{"compound": "YPd₂Zn₅", "space_group": "Immm, orthorhombic", "method": "ML-DFT (r2SCAN)", "states at the Fermi level [per eV per atom]": 0.393}
{"compound": "Al₁₂FeIn₃", "space_group": "Cmmm, orthorhombic", "method": "ML-DFT (r2SCAN)", "states at the Fermi level [per eV per atom]": 0.389}
{"compound": "TiAl7", "space_group": "Fm-3m", "method": "ML-DFT (r2SCAN)", "states at the Fermi level [per eV per atom]": 0.574}
{"compound": "CaAg₂GaSn", "space_group": "P4/nmm, tetragonal", "method": "ML-DFT (r2SCAN)", "states at the Fermi level [per eV per atom]": 0.421}
{"compound": "Y₅AgMg₄", "space_group": "P4/mmm, tetragonal", "method": "ML-DFT (r2SCAN)", "states at the Fermi level [per eV per atom]": 0.86}
{"compound": "Sc₄CuGa₃", "space_group": "Pmm2, orthorhombic", "method": "ML-DFT (r2SCAN)", "states at the Fermi level [per eV per atom]": 0.683}
{"compound": "FePt₄Ti₃", "space_group": "Pmma, orthorhombic", "method": "ML-DFT (r2SCAN)", "states at the Fermi level [per eV per atom]": 0.627}
{"compound": "GaZr₄Nb₅", "space_group": "P4/mmm, tetragonal", "method": "ML-DFT (r2SCAN)", "states at the Fermi level [per eV per atom]": 1.25}
{"compound": "Sc₂₁CuAu₂S₁₈", "space_group": "P4̄m2, tetragonal", "method": "ML-r2SCAN+rVV10", "states at the Fermi level [per eV per atom]": 0.427}
{"compound": "Y₅RuSn₃", "space_group": "P6̄2m, hexagonal", "method": "ML-DFT (r2SCAN)", "states at the Fermi level [per eV per atom]": 0.639}
{"compound": "RhPtKGa", "space_group": "I4̄2m, tetragonal", "method": "ML-DFT (r2SCAN)", "states at the Fermi level [per eV per atom]": 0.506}
{"compound": "Zr₅Sn₃O", "space_group": "P6₃/mcm, hexagonal", "method": "ML-DFT (r2SCAN)", "states at the Fermi level [per eV per atom]": 0.496}